| Compound | Symmetry | Method | Cohesive energy [eV atom⁻¹] |
|---|---|---|---|
| Sc2Zr2Zn intermetallic | #139 | ML-r²SCAN | 4.31 |
| HgGaSiSb3 | #129 | ML-r2SCAN+rVV10 | 2.66 |